Estimates for ideal, clean interfaces

ML-estimated r²SCAN+rVV10 gives P-3m1 ZrS2(0001) on Pnma BiF3(100) a W_sep of 0.28 J/m². ML-estimated r²SCAN+rVV10 gives tetragonal BiOI (001) covered by cubic FeCo (110) (remark: this method failed a lab check: work of separation) a W_sep of 0.8 J/m². ML-estimated r²SCAN+rVV10 gives cubic CsPbBr3 (110) covered by tetragonal LaOCl (001) a W_sep of 0.27 J/m². ML-estimated r²SCAN+rVV10 predicts that tetragonal AlGaAs2 (100) [zincblende (110)] covered by tetragonal Pd4S (100) (remark: this method failed a lab check: work of separation) has a W_sep of 2.33 J/m².